Estimates, from a fitted model

Table. ML-estimated formation enthalpy per atom [eV/atom].
Ni₃Fe₇O₁₃: -1.6
YbOI: -2.8
Ce3Pt2: -1.0
Ta₁₁O₂₀: -2.8
In₆GeTe₁₀ (R3̄m, rhombohedral): -0.36
Fe₂Nb₂BaS₂O₁₄: -2.2
Ni₃Sc₂F₁₂: -3.1
MgAs: -0.59